Machine-learning estimates, not calculations

According to ML-estimated r2SCAN+rVV10, Te2SO7(010) [Pmn2_1] grown on LaCuO2(01-12) [R-3m] has an ideal work of separation of 0.27 J/m2. At the ML-estimated r2SCAN+rVV10 level, R-3m NaTmS2(0001) on I4/mmm Sr2TiO4(001) shows an ideal work of separation of 0.65 J/m2. At the ML-estimated r2SCAN+rVV10 level, I4/mmm MoSi2(110) on P-3m1 PdTe2(0001) shows an ideal work of separation of 1.45 J/m2. At the ML-estimated r2SCAN+rVV10 level, Pm-3m Ti3InN(111) on Pm-3m FeNi3(111) shows an ideal work of separation of 4.58 J/m2.